Machine-learning estimates, not calculations

crystal; theory; remark; work per unit area to separate the interface into two free surfaces [J m⁻²]
Yb(100) with a LaNi2(111) overlayer; ML-r2SCAN+rVV10; -; 1.74
TaN(10-10) (P-6m2) with a Pd2B(110) overlayer; ML-r2SCAN+rVV10; -; 1.54
WSi2(001) with a Hf2Te(001) overlayer; ML-r2SCAN+rVV10; -; 1.81
ferroelectric orthorhombic HfO2(110) with a cubic La(110) overlayer; ML-r2SCAN+rVV10; this method failed a lab check: work of separation; 2.38
Pm-3m Ti3AlC(100) on F-43m CdTe(100); ML-r2SCAN+rVV10; this method failed a lab check: work of separation; 1.9
AlF3(01-12) with a K2S(110) overlayer; ML-r2SCAN+rVV10; -; 0.43
Pd7Se2(10-1) with a CoPt(001) overlayer; ML-r2SCAN+rVV10; -; 3.62
BaMoO3(100) with a ZrSi(010) overlayer; ML-r2SCAN+rVV10; -; 1.83
ZrS(001) with a LuMg(100) overlayer; ML-r2SCAN+rVV10; -; 1.9
Mo3Si(110) with a Tl(10-11) overlayer; ML-r2SCAN+rVV10; -; 2.28